Estimated by a model fitted to DFT

Q: What does surrogate HSE06 give for Nb on Hf's site next to Si on O's site in monoclinic HfO2 (P21/c) (remark: shallow levels aren't counted)?
A: The transition level ε(2−/3−) measured from the VBM is 5.14 eV.